Estimated by a model fitted to DFT

bixbyite indium(III) oxide, Cd$_{In}$–B$_{In}$ center / estimated HSE06 hybrid DFT / E$_b$ for E$_F$ at midgap (energy released on pairing) 0.18 eV
zinc-blende GaAs in F-43m, B on Ga's site next to interstitial Cr / ML-estimated HSE06 hybrid DFT / E$_b$ for (B$_{Ga}$–Cr$_{i}$) (q = 0) formed from B$_{Ga}$ (q = 0) + Cr$_{i}$ (q = 0) (energy released on pairing) 0.22 eV